Estimates, from a fitted model

For each compound: ML-estimated bulk modulus B [GPa]; ML-estimated formation enthalpy per atom [eV/atom]; ML-estimated linear thermal expansion coefficient [×10⁻⁶ K⁻¹]; ML-estimated Debye temperature [K]
Ge$_3$Hf is 113, -0.43, 11.9, 356
Nb2PtC is 257, -0.65, 6.9, 381
Nd$_{0.4}$Eu$_{0.6}$N is 135, -1.5, 9.0, 353
GeLa$_2$ is 49.9, -0.72, 11.3, 211
AlC$_2$LaMgZr$_3$ is 96, -0.61, 9.0, 394
CuO$_{14}$S$_2$Se$_2$Tm$_2$ is 51, -2.0, 11.7, 348
LaCoBr6 (P-1) is 19.0, -1.4, 25.3, 151
Cu3P2H16O16 is 38.9, -1.3, 15.5, 446
Li4Ca2SnSe2O10 is 62, -2.1, 19.0, 420
Ga$_2$N is 102, -0.28, 12.8, 402
Mn2Fe2O7 is 194, -1.8, 8.2, 591
CeGa is 57, -0.65, 12.9, 233
SiW2C is 298, -0.17, 6.3, 421
Pt$_{0.94}$Pb$_{0.06}$ is 260, 0.02, 9.0, 219
CoHgZr is 120, -0.31, 12.5, 275
Ba$_3$Si is 14.6, -0.29, 21.4, 123